Estimates from a network trained on simulations for known or invented materials:

[ML-r²SCAN+rVV10 with HSE06 band edges] Os(0001) on La-ended La2SiO5(010) (X1 oxyorthosilicate structure): n-type barrier height = 2.72 eV
[ML-DFT-r2SCAN] Rh4Pd4Zn6Te (space group P4mm): formation enthalpy = -0.46 eV atom⁻¹
[ML-DFT-r2SCAN] Ba2PdAg4Ge3 (space group P-4m2): bare plasma frequency ω_pl = 3.82 eV
[ML-DFT-r2SCAN] FeSi4 (space group I4/mmm): bare plasma frequency ω_pl = 4.56 eV